Compound  Space group  System  Method  Ionization potential [eV]
orthorhombic MoO2F2(110) surface  Pmc21  from the bulk band edges  ML-r2SCAN+rVV10  9.35
MgIn2O4  Fd-3m  (111) surface, from the bulk band edges  ML-DFT-r2SCAN  5.26
orthorhombic NiZr2O5(111) surface  Cmcm  from the bulk band edges  ML-DFT-HSE06  6.93
orthorhombic Ca2RuO4(001) surface  Pbca  from the bulk band edges  ML-DFT-HSE06  3.63
orthorhombic SrFeO2(110) surface  Pmmn  from the bulk band edges  ML-r2SCAN+rVV10  3.75
triclinic Gd4Hf3O12(011) surface  P-1  from the bulk band edges  ML-DFT-r2SCAN  6.29
orthorhombic PtSc2ZrO6(010) surface  Cmmm  from the bulk band edges  ML-DFT-r2SCAN  5.56
trigonal Ba3Np2VO9(0001) surface  P-3m1  from the bulk band edges  ML-r2SCAN+U  2.47